# Predictions of a model fitted to DFT for possibly hypothetical materials (not first-principles results)

Calculations on H in an interstitial position in CaZn<sub>3</sub>O<sub>4</sub> (Cm, #8) with ML-HSE06 (remark: further charges may be stable) yield a transition level above valence band (+1/0) of 2.98 eV. Calculations on interstitial H in Bi7Nb3O18 (P1) with ML-DD-RSH-CAM (remark: further charges may be stable) yield a transition level above valence band (+1/0) of 3.35 eV. With ML-r²SCAN with HSE06 band edges, we obtain for the S vacancy in HgAu<sub>4</sub>Ge<sub>2</sub>S<sub>7</sub> (Cc, #9) (remark: further charges may be stable) a transition level above valence band (+1/0) of 0.27 eV. With ML-r²SCAN+rVV10 with HSE06 band edges, we obtain for interstitial Hg in HgCdTe2 (P42/m) (remark: further charges may be stable) a transition level above valence band (+1/0) of 1.03 eV. Calculations on a Fe atom occupying a Zn lattice site in ordered Hg<sub>0.5</sub>Zn<sub>0.5</sub>Te (Pmn2<sub>1</sub>, #31) with ML-r²SCAN+rVV10 with HSE06 band edges (remark: further charges may be stable) yield a transition level above valence band (+1/0) of 0.13 eV. With ML-r²SCAN with HSE06 band edges, we obtain for a S self-interstitial in AgRhS<sub>2</sub> (R3m, #160) (remark: further charges may be stable) a transition level above valence band (+1/0) of 0.56 eV. Calculations on an Y self-interstitial in Y<sub>4</sub>TeO<sub>5</sub> (C2/m, #12) with ML-HSE06 (remark: further charges may be stable) yield a transition level above valence band (+1/0) of 1.51 eV. Calculations on the O vacancy in Bi<sub>3</sub>Ga<sub>5</sub>O<sub>12</sub> (Ia-3d, #230) with ML-HSE06 (remark: further charges may be stable) yield a transition level above valence band (+1/0) of 2.44 eV. With ML-r²SCAN+rVV10 with HSE06 band edges, we obtain for an Yb atom occupying a Mg lattice site in MgCd<sub>2</sub>Se<sub>2</sub>S (Cmc2<sub>1</sub>, #36) (remark: further charges may be stable) a transition level above valence band (+1/0) of 1.19 eV. Calculations on a Zr atom occupying a Sc lattice site in BaSc<sub>2</sub>Si<sub>3</sub>O<sub>10</sub> (P2<sub>1</sub>/m, #11) with ML-r²SCAN with HSE06 band edges (remark: further charges may be stable) yield a transition level above valence band (+1/0) of 5.49 eV. With ML-HSE06, we obtain for a Se atom occupying a P lattice site in AlSiP<sub>3</sub> (Pnma, #62) (remark: further charges may be stable) a transition level above valence band (+1/0) of 0.81 eV. With ML-HSE06, we obtain for a Re atom occupying a Sn lattice site in SnF<sub>4</sub> (I4/mmm, #139) (remark: further charges may be stable) a transition level above valence band (+1/0) of 3.62 eV.